crystal & functional & remark & valence offset (film less substrate) [eV] \\
\hline
F-43m SiGe(110) on P-6m2 GaSe(0001) & ML-r2SCAN+rVV10 with HSE06 band edges & - & 0.55 \\
Cmc21 Si2N2O(110) on R-3m CuGaO2(11-20) & ML-r2SCAN+rVV10 with HSE06 band edges & - & -1.28 \\
SnF4(001) (I4/mmm)/SrS2(112) (I4/mcm), coincidence cell 3 & ML-r2SCAN+rVV10 with HSE06 band edges & - & -5.34 \\
P63/mmc CuAlO2(10-10) on F-43m CdTe(100) & ML-r2SCAN+rVV10 with HSE06 band edges & - & -1.36 \\
Cs2S(001) (Pnma)/IrF3(10-11) (R-3c), coincidence cell 2 & ML-r2SCAN+rVV10 with HSE06 band edges & - & 0.86 \\
NaYS2(0001) (R-3m)/ZnSiN2(010) (Pna21) & ML-r2SCAN+rVV10 with HSE06 band edges & - & 1.70 \\
Rb3AuO(110) (Pm-3m)/TbN(100) (Fm-3m) & ML-r2SCAN+rVV10 with HSE06 band edges & 4f levels left out & -0.61 \\
CaF2(110) (Fm-3m)/Ba3V2O8(01-12) (R-3m) & ML-r2SCAN+rVV10 with HSE06 band edges & - & -2.36 \\